Machine-learning estimates, not calculations

The Kᵢ–Cᵢ pair in monoclinic hafnium dioxide was studied in ML-hybrid DFT (HSE06) (remark: shallow levels aren't counted), where its E(3+/5+) - E_VBM equals 2.61 eV.